Output of a DFT surrogate for materials that may not exist (not simulated directly).

With ML-r²SCAN, we obtain for amorphous Ni82Y18 oxide (remark: a learned potential made the glass) an εs of 14.1.

Calculations on amorphous 50.5Ta2O5–40B2O3–9.5TiO2 (mol%) with ML-r²SCAN (remark: a learned potential made the glass) yield an εs of 12.1.